Estimates, from a fitted model

Columns: ML-estimated band gap [eV]; ML-estimated bulk modulus [gigapascals]; ML-estimated Debye temperature θ_D [K]; ML-estimated volume per atom [Å³]
Zn4GeSe6, 2.1 48 253 23
Zn2GaAgTe4, 1.5 45 204 29
K2Nd1.7Sm0.3Ti3O10, 3.4 120 502 13.0
NdCoTeO, 0.9 68 220 19.4
RuSi0.3Ge0.7, 0.20 190 402 13.8
CaTl2Cl4, 4.1 18 150 30
Ba2Zn0.05Cd0.95As2, 1.0 40 205 32
Sb5ClO7, 3.1 30 239 17.8